These calculated values have been blurred a little, so none is exact

HfO2 (space group Pca21), nearest-neighbour pair of a single Al atom replacing Hf and La on the Hf sublattice
functional: approximate HSE06
binding energy of the complex formed via Al_Hf(-1) + La_Hf(-1) → Al_Hf–La_Hf(-2): -0.11 eV

beta-Ga2O3 (space group C2/m), Zn substituting for Ga next to the Ga vacancy
functional: approximate HSE06
remark: Zn_Ga–v_Ga(-3) may not be converged; Zn_Ga–v_Ga(-4) may not be converged; Zn_Ga–v_Ga can rearrange into a lower defect
location of ε(-3/-4) above the valence band edge: 2.39 eV